Approximate values from a learned model for real and hypothetical materials.

amorphous Ti0.7Hf0.3O2 on Ga2AsP was studied in ML-r2SCAN with hybrid band edges (remark: a learned potential made the glass; this method failed a lab check), where its band offset CBM(insulator) − CBM(semiconductor) equals 0.42 eV.

a Ta0.8Y0.2O2.3 gate dielectric on 1L-MoS2 was studied in ML-r2SCAN with hybrid band edges (remark: a learned potential made the glass; this method failed a lab check), where its band offset CBM(insulator) − CBM(semiconductor) equals 1.45 eV.

Within ML-r2SCAN with hybrid band edges, amorphous Ba0.7In0.3O1.15 on GaN (remark: a learned potential made the glass; this method failed a lab check) is found to have a band offset CBM(insulator) − CBM(semiconductor) of 0.37 eV.

a Be0.7Al0.3O1.15 gate dielectric on GaN was studied in ML-r2SCAN with hybrid band edges (remark: a learned potential made the glass; this method failed a lab check), where its band offset CBM(insulator) − CBM(semiconductor) equals 2.93 eV.

amorphous Zr2Nb2O9 on Si3Ge was studied in ML-r2SCAN with hybrid band edges (remark: a learned potential made the glass; this method failed a lab check), where its band offset CBM(insulator) − CBM(semiconductor) equals 0.63 eV.

Within ML-r2SCAN with hybrid band edges, a Si0.7P0.3O2.15 gate dielectric on 4H-SiC (remark: a learned potential made the glass; this method failed a lab check) is found to have a band offset CBM(insulator) − CBM(semiconductor) of 3.78 eV.

Within ML-r2SCAN with hybrid band edges, a Si0.7Ta0.3O2.15 gate dielectric on SiGe3 (remark: a learned potential made the glass; this method failed a lab check) is found to have a band offset CBM(insulator) − CBM(semiconductor) of 2.26 eV.

an In0.7Y0.3O1.5 gate dielectric on 4H-SiC was studied in ML-r2SCAN with hybrid band edges (remark: a learned potential made the glass; this method failed a lab check), where its band offset CBM(insulator) − CBM(semiconductor) equals -1.85 eV.

amorphous Ti0.8Al0.2O1.9 on AlGaAs2 was studied in ML-r2SCAN with hybrid band edges (remark: a learned potential made the glass; this method failed a lab check), where its band offset CBM(insulator) − CBM(semiconductor) equals 0.00 eV.

Within ML-r2SCAN with hybrid band edges, a Sr0.6Si0.4O1.4 gate dielectric on Ga2AsP (remark: a learned potential made the glass; this method failed a lab check) is found to have a band offset CBM(insulator) − CBM(semiconductor) of 1.83 eV.

an Al0.8Ga0.2O1.5 gate dielectric on SiGe was studied in ML-r2SCAN with hybrid band edges (remark: a learned potential made the glass; this method failed a lab check), where its band offset CBM(insulator) − CBM(semiconductor) equals 1.39 eV.

a NbTaO5 gate dielectric on Si was studied in ML-r2SCAN with hybrid band edges (remark: a learned potential made the glass; this method failed a lab check), where its band offset CBM(insulator) − CBM(semiconductor) equals 0.30 eV.

Within ML-r2SCAN with hybrid band edges, a Ti0.6Ga0.4O1.31N0.33 gate dielectric on 4H-SiC (remark: a learned potential made the glass; this method failed a lab check) is found to have a band offset CBM(insulator) − CBM(semiconductor) of -0.42 eV.

a Ti0.8P0.2O2.1 gate dielectric on 4H-SiC was studied in ML-r2SCAN with hybrid band edges (remark: a learned potential made the glass; this method failed a lab check), where its band offset CBM(insulator) − CBM(semiconductor) equals 0.11 eV.

Within ML-r2SCAN with hybrid band edges, a Ho2O3 gate dielectric on 1L-MoTe2 (remark: a learned potential made the glass; this method failed a lab check; 4f levels left out) is found to have a band offset CBM(insulator) − CBM(semiconductor) of 2.66 eV.

a Sm0.6Si0.4O1.7 gate dielectric on GaN was studied in ML-r2SCAN with hybrid band edges (remark: a learned potential made the glass; this method failed a lab check; 4f levels left out), where its band offset CBM(insulator) − CBM(semiconductor) equals 2.42 eV.